Y4Te3 is associated with an ML-estimated highest phonon frequency of 183 cm⁻¹.